{"compound": "La₂HfInB", "space_group": "P4/mmm, tetragonal", "method": "ML-r2SCAN", "unscreened plasma frequency [eV]": 2.73}